| formula | space group | theory | shear modulus of elasticity [GPa] |
|---|---|---|---|
| C6H5BKN3 | P-1 | ML-DFT-r2SCAN | 4.89 |
| tetragonal Ga2Cu4Ba | I4/mcm, No. 140 | ML-DFT-r2SCAN | 28.3 |
| AlCoPd2 | P4/mmm | ML-DFT-r2SCAN | 73 |
| triclinic V4PuO8 | P1, No. 1 | ML-r2SCAN+U | 73 |
| NaVP2Se6 | C2 | ML-r2SCAN+rVV10 | 12.3 |
| monoclinic CsGeH | P21/m, No. 11 | ML-r2SCAN+rVV10 | 7.6 |
| orthorhombic MgCaNI | Pmmn, No. 59 | ML-DFT-r2SCAN | 28.8 |
| monoclinic NH4GdP4O12 | C2/c, No. 15 | ML-DFT-r2SCAN | 31.2 |